Surrogate-model predictions

wurtzite GaN in P63mc, Li on Ga's site next to a vacancy of Ga by estimated hybrid DFT (HSE06) → binding energy (positive if they attract) (Li_Ga(-1) + v_Ga(+1) → Li_Ga–v_Ga(0)) 1.72 eV
zinc-blende GaAs in F-43m, #216, Mg_Ga–F_As complex by ML-estimated hybrid DFT (HSE06) → binding energy (positive if they attract) (F_As(+2) + Mg_Ga(-1) → F_As–Mg_Ga(+1)) 1.55 eV
cubic Y2O3 in Ia-3, #206, Li_i–V_Y complex by ML-predicted hybrid DFT (HSE06) → binding energy (positive if they attract) (between neutral defects) 5.1 eV
rutile TiO2 in P4_2/mnm, #136, Zn_Ti–Si_O complex by ML-predicted hybrid DFT (HSE06) → binding energy (positive if they attract) (between neutral defects) 4.83 eV
4H-SiC in P6_3mc, #186, O_i–Co_i complex by ML-estimated hybrid DFT (HSE06) → binding energy (positive if they attract) (Fermi level at the valence band's top) 0.71 eV
β-Ga2O3, Ba_Ga–Al_Ga complex by surrogate hybrid DFT (HSE06) → binding energy (positive if they attract) (Al_Ga(0) + Ba_Ga(-1) → Al_Ga–Ba_Ga(-1)) 0.11 eV
α-SnO, Ga_O–Fe_Sn complex by ML-estimated hybrid DFT (HSE06) → binding energy (positive if they attract) (Fermi level at the valence band's top) 0.3 eV
monoclinic HfO2, Be_i–V_O complex by ML-estimated hybrid DFT (HSE06) → binding energy (positive if they attract) (v_O(-1) + Be_i(0) → v_O–Be_i(-1)) 1.33 eV
zinc-blende SiGe, Mn_i–Pd_Ge complex, an ordered alloy by ML-predicted hybrid DFT (HSE06) → binding energy (positive if they attract) (between neutral defects) 1.55 eV
c-BN, Y_B–Hf_B complex by ML-predicted hybrid DFT (HSE06) → binding energy (positive if they attract) (Fermi level at the valence band's top) 0.17 eV
monoclinic ZrO2 in P2_1/c, #14, Ta_Zr–Sr_Zr complex by ML-predicted hybrid DFT (HSE06) → binding energy (positive if they attract) (Sr_Zr(0) + Ta_Zr(+1) + h⁺ → Sr_Zr–Ta_Zr(+2)) 0.38 eV
zinc-blende GaP, Si_Ga–F_P complex by ML-estimated hybrid DFT (HSE06) → binding energy (positive if they attract) (Fermi level at the conduction band's bottom) 1.59 eV
zircon (ZrSiO4), N_i–Ba_Si complex by ML-predicted hybrid DFT (HSE06) → binding energy (positive if they attract) (Ba_Si(-2) + N_i(0) → Ba_Si–N_i(-2)) 0.68 eV
2H-AlN, Co_i–C_N complex by estimated hybrid DFT (HSE06) → binding energy (positive if they attract) (C_N(-1) + Co_i(+1) → C_N–Co_i(0)) 1.2 eV
Ga1 In1 O4 Zn1 in P2/m, #10, V_In–Ge_Ga complex, an ordered alloy by ML-estimated hybrid DFT (HSE06) → binding energy (positive if they attract) (between neutral defects) 1.83 eV
α-quartz SiO2, Li_i–C_Si complex by estimated hybrid DFT (HSE06) → binding energy (positive if they attract) (between neutral defects) 1.89 eV
θ-Al2O3, Be_i–W_Al complex by estimated hybrid DFT (HSE06) → binding energy (positive if they attract) (W_Al(+3) + Be_i(+2) → W_Al–Be_i(+5)) -2.37 eV
cubic diamond (C), Mg_C–K_C complex by ML-predicted hybrid DFT (HSE06) → binding energy (positive if they attract) (K_C(-1) + Mg_C(0) → K_C–Mg_C(-1)) 8.37 eV
Hf1 O4 Zr1 in Pc, #7, Li_i–Sc_Hf complex, an ordered alloy by ML-hybrid DFT (HSE06) → binding energy (positive if they attract) (Sc_Hf(-1) + Li_i(+1) → Sc_Hf–Li_i(0)) 0.43 eV
B4 ZnO, Cr_i–Cr_i complex by ML-hybrid DFT (HSE06) → binding energy (positive if they attract) (between neutral defects) 0.79 eV
beta-Si3N4 in P63/m, Mg on Si's site next to Na on Si's site by ML-hybrid DFT (HSE06) → binding energy (positive if they attract) (Mg_Si(0) + Na_Si(+1) → Mg_Si–Na_Si(+1)) 2.02 eV
bixbyite In2O3 in Ia-3, Cl on O's site next to interstitial F by ML-predicted hybrid DFT (HSE06) → binding energy (positive if they attract) (Fermi level at the host's own trapped hole's level) 0.07 eV
zinc-blende AlAs in F-43m, #216, La_Al–Ga_Al complex by estimated hybrid DFT (HSE06) → binding energy (positive if they attract) (Fermi level at the valence band's top) 0.05 eV
hexagonal La2O3, Cl_i–F_O complex by ML-hybrid DFT (HSE06) → binding energy (positive if they attract) (F_O(+1) + Cl_i(+1) → F_O–Cl_i(+2)) 0.02 eV
2H-WSe2, Te_Se–P_W complex by estimated hybrid DFT (HSE06) → binding energy (positive if they attract) (P_W(-1) + Te_Se(0) → P_W–Te_Se(-1)) 0.14 eV
alpha-Ge, O_i–Y_Ge complex by ML-hybrid DFT (HSE06) → binding energy (positive if they attract) (Y_Ge(-1) + O_i(0) → Y_Ge–O_i(-1)) 0.42 eV
zinc-blende ZnSe, Al on Zn's site next to K on Zn's site by ML-estimated hybrid DFT (HSE06) → binding energy (positive if they attract) (between neutral defects) 2.86 eV
cubic BAs, C_i–Ga_As complex by ML-estimated hybrid DFT (HSE06) → binding energy (positive if they attract) (Ga_As(-2) + C_i(0) → Ga_As–C_i(-2)) 0.65 eV
rhombohedral LaAlO3, P_Al–Li_Al complex by surrogate hybrid DFT (HSE06) → binding energy (positive if they attract) (Li_Al(-2) + P_Al(+2) → Li_Al–P_Al(0)) 0.81 eV
2H-MoS2 in P63/mmc, As on S's site next to a vacancy of Mo by ML-hybrid DFT (HSE06) → binding energy (positive if they attract) (Fermi level at the valence band's top) 1.75 eV